Surrogate-model predictions

| formula | method | remark | work of separation W_sep [J m-2] |
|---|---|---|---|
| TaS2(0001)/ZrMo2O8(20-1) | ML-predicted r2SCAN+rVV10 | this method failed a lab check: work of separation | 0.24 |
| MgB2(10-11)/NdGa2(0001) | ML-predicted r2SCAN+rVV10 | - | 2.37 |